Surrogate-model predictions

Calculations on a chlorine atom occupying an oxygen site paired with a F_O substitution in θ-Al2O3 with ML-HSE06 yield a binding energy with pair and constituents neutral of 2.07 eV.
Calculations on an extra Fe atom between lattice sites paired with Zr occupying one Hf site at nearest-neighbour distance in monoclinic HfO2 with estimated HSE06 yield a binding energy (positive if they attract) (Zr_Hf(0) + Fe_i(+2) → Zr_Hf–Fe_i(+2)) of 0.06 eV.